Ga(010) on PbF2(111) (fluorite structure) was studied in ML-r2SCAN+rVV10 (remark: this method failed a lab check), where its W_sep equals 0.53 J/m². lanthanum yttrium sulfide in Pnma, #62 was studied in ML-HSE06, where its high-frequency dielectric constant ε∞ equals 6.36. Within ML-r2SCAN+rVV10, ML WSe₂/Cu₃Au (111) is found to have an unrelaxed W_sep of 0.69 J/m². P-6m2 WN(10-10) on Fm-3m HfC(100) was studied in ML-r2SCAN+rVV10 (remark: this method failed a lab check), where its W_sep equals 1.82 J/m². a-Al₀.₆Y₀.₄O₁.₅/Ge was studied in ML-r2SCAN with hybrid band edges (remark: a learned potential made the glass; this method failed a lab check), where its conduction band discontinuity (barrier for electrons) equals 2.80 eV. Within ML-HSE06, CrHfO₄(SO₄) in P1, #1 is found to have an estimated band gap of 3.67 eV. ML WS₂/Nb₂CS₂ was studied in ML-r2SCAN+rVV10, where its unrelaxed W_sep equals 0.33 J/m². A neutral Se vacancy in Ag3Se4 in C2/m (Se-rich) was studied in ML-r2SCAN+rVV10, where its formation enthalpy equals 0.53 eV. NiAl (110) on top of MgTiO₃ (101̄4) (ilmenite type) was studied in ML-r2SCAN+rVV10 (remark: this method failed a lab check), where its W_sep equals 0.97 J/m². Within ML-r2SCAN, amorphous SiO2/HfO2 with an oxide layer of 75% Ta and 25% V (remark: a learned potential made the glass; this method failed a lab check; the HfO2 is largely crystalline) is found to have a ΔVT of -0.285 V. Within ML-r2SCAN+rVV10, a-Y–Ta–Al–O (16.2 at.% Y, 15.5 at.% Ta, 2 at.% Al and 66.2 at.% O) (remark: a learned potential made the glass) is found to have a formation energy relative to the pure elements of -3.46 eV/atom. Within ML-r2SCAN+rVV10, BaCa₂O₃ (010) in Pmmn, #59 is found to have a specific surface energy of 0.72 J/m². Within ML-r2SCAN+rVV10, LiBaAl₃N₄ in P4₂/m, #84 is found to have an effective mass (holes) of 1.47 m₀. AgHI2 in Ibam was studied in ML-HSEsol (remark: without LO-TO splitting), where its ω_max(Γ) equals 1309 cm-1. a-MgSbSe (atomic ratio Mg:Sb:Se = 48:19:33) was studied in ML-r2SCAN+rVV10 (remark: a learned potential made the glass), where its density equals 3.94 g/cc. Within ML-r2SCAN, a-SiO₂/a-HfO₂ (oxide layer: 75% Ta + 25% Cs) (remark: a learned potential made the glass; this method failed a lab check; the HfO2 is largely crystalline) is found to have a ΔVT of -0.804 V. Within ML-r2SCAN, TlCaI3 in Cmcm is found to have an estimated band gap of 3.65 eV. Within ML-r2SCAN+rVV10, Nb₃WSe₈ (2L) (remark: this method failed a lab check) is found to have a work of separation W_sep of 0.371 J/m². A neutral Cs vacancy (VCs) in CsHgAlSe₃ in P2₁/c, #14 (μ_Cs at the Cs-rich limit) was studied in ML-r2SCAN+rVV10, where its formation enthalpy equals 4.22 eV. Within ML-r2SCAN with hybrid band edges, a-Si₀.₉Sc₀.₁O₁.₉₅/InP (remark: a learned potential made the glass; this method failed a lab check) is found to have a conduction band discontinuity (barrier for electrons) of 4.44 eV. Co₄Zn₂N in I4₁/amd, #141 was studied in ML-r2SCAN, where its estimated band gap equals 0.00 eV. ML ZrS₂/In (101) was studied in ML-r2SCAN+rVV10, where its unrelaxed W_sep equals 0.57 J/m². amorphous Fe66Ti34 oxide was studied in ML-r2SCAN+rVV10 (remark: a learned potential made the glass), where its density equals 4.68 g/cc. Within ML-r2SCAN+rVV10 with HSE06 band edges, YGa₂ (101̄1) [P6/mmm]/Te (101̄0) [P3₁21] (remark: this method failed a lab check) is found to have an n-type barrier height of 0.30 eV.